Estimates, from a fitted model

Columns: ML-estimated volume per atom [Å³]; ML-estimated Debye temperature θ_D [K]; ML-estimated heat of formation [eV/atom]
NaSr₄Nd₈Al₂Br₃O₁₈: 16.38 370 -3.37
FeH₅C₂O₄F: 9.62 380 -1.05
Ca₂NdNbO₆: 13.54 470 -3.37
Cd₃Se₂Cl₂: 25.9 170 -0.94
VFeAgO4: 12.01 360 -1.73
Cu₀.₂Ba₀.₈IF: 27.9 170 -2.83
Al₂Cs₄Se₅: 36.6 130 -1.42
YbGe₅Pr: 20.9 280 -0.59
Na₈AlFe₃SnAs₇: 22.7 240 -0.46
RbYTe₃O₈: 17.39 240 -1.86
AgTlPNaO₃: 16.08 220 -1.64
CsAl₂F₇: 14.05 380 -3.77
ordered C₂SeBr₀.₅Cl₀.₅N: 20.0 160 0.31
Mg2GaCuS4: 20.5 350 -1.21
GdK₅Ni₂N₁₂O₂₄ (Pn-3): 12.95 300 -0.89
Ba₃La₆Zn₃H₄S₁₇: 22.1 270 -1.82